Machine-learning estimates, not calculations

estimated HSE06 gives Be on In's site next to interstitial Cu in zinc-blende InP in F-43m an Eb for neutral pair from neutral constituents (energy released on pairing) of 1.9 eV.

ML-estimated HSE06 predicts that a potassium atom occupying a germanium lattice site complexed with an oxygen vacancy in α-quartz GeO2 has an Eb for K_Ge (q = -2) + V_O (q = +2) ⇌ (K_Ge–V_O) (q = 0) (energy released on pairing) of 4.75 eV.

ML-predicted HSE06 predicts that a lithium interstitial defect complexed with a lithium interstitial defect in Ge-I has an Eb for Li_i (q = +1) + Li_i (q = +1) + 2 e⁻ ⇌ (Li_i–Li_i) (q = 0) (energy released on pairing) of 0 eV.

ML-HSE06 predicts that Hf on Al's site next to Te on N's site in wurtzite AlN in P63mc has an Eb for EF at the CBM (energy released on pairing) of 1.52 eV.

ML-predicted HSE06 gives a beryllium atom occupying a magnesium lattice site complexed with a chromium interstitial defect in rock-salt MgO an Eb for EF at the VBM (energy released on pairing) of 0.64 eV.

surrogate HSE06 gives a carbon atom occupying an oxygen lattice site complexed with a copper interstitial defect in zincite (OZn) an Eb for EF at the VBM (energy released on pairing) of -1.56 eV.

ML-predicted HSE06 gives Zr on Hf's site next to interstitial Cu in HfO2 in Pca21 an Eb for Zr_Hf (q = -1) + Cu_i (q = -1) ⇌ (Zr_Hf–Cu_i) (q = -2) (energy released on pairing) of 0.28 eV.

ML-estimated HSE06 predicts that a beryllium atom occupying a boron lattice site complexed with a chromium interstitial defect in h-BN has an Eb for Be_B (q = -1) + Cr_i (q = +2) ⇌ (Be_B–Cr_i) (q = +1) (energy released on pairing) of 3.2 eV.

estimated HSE06 predicts that C on O's site next to Fe on Sc's site in cubic Sc2O3 in Ia-3 has an Eb for C_O (q = +1) + Fe_Sc (q = 0) ⇌ (C_O–Fe_Sc) (q = +1) (energy released on pairing) of 2.43 eV.

ML-estimated HSE06 gives a lanthanum atom occupying an indium lattice site complexed with a zirconium atom occupying an indium lattice site in bixbyite In2O3 in Ia-3 an Eb for La_In (q = +1) + Zr_In (q = +1) ⇌ (La_In–Zr_In) (q = +2) (energy released on pairing) of -0.11 eV.

estimated HSE06 predicts that an aluminum atom occupying a titanium lattice site complexed with a vanadium interstitial defect in rutile O2Ti in P42/mnm has an Eb for Al_Ti (q = -1) + vanadium_i (q = 0) ⇌ (Al_Ti–vanadium_i) (q = -1) (energy released on pairing) of 0.28 eV.

ML-estimated HSE06 gives In on Si's site next to interstitial Fe in β-Si3N4 in P63/m an Eb for neutral pair from neutral constituents (energy released on pairing) of 3.57 eV.

estimated HSE06 predicts that a carbon atom occupying a silicon lattice site complexed with a lithium atom occupying a silicon lattice site in alpha-quartz O2Si in P3221 has an Eb for C_Si (q = 0) + Li_Si (q = -1) ⇌ (C_Si–Li_Si) (q = -1) (energy released on pairing) of 1.38 eV.

ML-predicted HSE06 gives a manganese atom occupying a gallium lattice site complexed with a manganese atom occupying a gallium lattice site in wurtzite GaN an Eb for neutral pair from neutral constituents (energy released on pairing) of 0.56 eV.

estimated HSE06 gives a molybdenum atom occupying a silicon lattice site complexed with an oxygen atom occupying a carbon lattice site in 4H-CSi an Eb for Mo_Si (q = 0) + O_C (q = +2) ⇌ (Mo_Si–O_C) (q = +2) (energy released on pairing) of 0.97 eV.

ML-predicted HSE06 gives a tantalum atom occupying an aluminum lattice site complexed with a beryllium interstitial defect in α-Al2O3 in R-3c an Eb for Ta_Al (q = -1) + Be_i (q = 0) ⇌ (Ta_Al–Be_i) (q = -1) (energy released on pairing) of 1.88 eV.